Estimated by a model fitted to DFT

{"formula": "monoclinic HfO2", "case": "nearest-neighbor pair of a missing Hf atom and a La_Hf substitution", "xc": "ML-predicted HSE06", "remark": "shallow levels aren't counted", "ε(0/-1) referenced to the valence band edge [eV]": 1.12}